# Machine-learning estimates (not calculations)

Compound & Method & Remark & Result \\
\hline
Cmce KO(110) on P2/c InTaO4(010), fit 2 & ML-r²SCAN+rVV10 with HSE06 band edges & - & valence offset (film less substrate) 1.85 eV \\
crystalline W3Sr/a-Al2O3 stack & ML-r2SCAN meta-GGA & a learned potential made the glass & unrelaxed work of separation 2.88 J/m² \\